compound & symmetry & case & functional & remark & formation energy at the VBM for charge state +1 [eV] \\
\hline
alpha-Al$_4$SiC$_4$ & - & hydrogen in an interstitial position (H$_{i}$), in the growth that favours it most & ML-r²SCAN with HSE06 band edges & further charges may be stable & 0.3 \\
LuVO$_4$ & I4$_1$/amd, no. 141 & bromine atom occupying an oxygen lattice site (Br$_{O}$), in the growth that favours it most & ML-r²SCAN with HSE06 band edges & further charges may be stable & -0.8 \\
Lu2SiO5 & C2/c & Zr on Lu's site, in the growth that favours it most & ML-r²SCAN with HSE06 band edges & further charges may be stable & -3.9 \\
ordered Hf$_{0.875}$Ti$_{0.125}$O$_2$ & P1, no. 1 & dysprosium atom occupying a hafnium lattice site (DyHf), in the growth that favours it most & ML-r²SCAN with HSE06 band edges & further charges may be stable & 1.6 \\
ZnSe & P6$_3$mc, no. 186 & bromine atom occupying a selenium lattice site (BrSe), in the growth that favours it most & ML-r²SCAN with HSE06 band edges & further charges may be stable & -1.1 \\
ordered Cd$_{0.25}$Zn$_{0.75}$S & P$\bar{4}$3m, no. 215 & nitrogen atom occupying a sulfur lattice site (NS), in the growth that favours it most & ML-r²SCAN with HSE06 band edges & further charges may be stable & 3.2 \\
ordered Ge$_{0.5}$Si$_{0.5}$O$_2$ & P3$_1$21, no. 152 & hydrogen in an interstitial position (H$_{i}$), in the growth that favours it most & ML-r²SCAN with HSE06 band edges & further charges may be stable & -2.3 \\
Cu$_2$O$_3$ & R$\bar{3}$m, no. 166 & copper self-interstitial (Cu$_{i}$), in the growth that favours it most & ML-r²SCAN+rVV10 with HSE06 band edges & further charges may be stable & 0.6 \\
HfO$_2$ & P2$_1$/c, no. 14 & scandium atom occupying a hafnium lattice site (ScHf), in the growth that favours it most & ML-r²SCAN with HSE06 band edges & further charges may be stable & 1.3 \\
Ba$_2$CaAl$_2$N$_4$ & C2/m, no. 12 & aluminum vacancy (VAl), in the growth that favours it most & ML-r²SCAN+rVV10 with HSE06 band edges & further charges may be stable & 2.9 \\
Ca$_5$Sn$_2$As$_6$ & Pbam, no. 55 & hydrogen in an interstitial position (H$_{i}$), in the growth that favours it most & ML-r²SCAN+rVV10 with HSE06 band edges & further charges may be stable & 0.9 \\
Ca$_3$AlSb$_3$ & Cmce, no. 64 & antimony self-interstitial (Sb$_{i}$), in the growth that favours it most & ML-r²SCAN+rVV10 with HSE06 band edges & further charges may be stable & 1.8 \\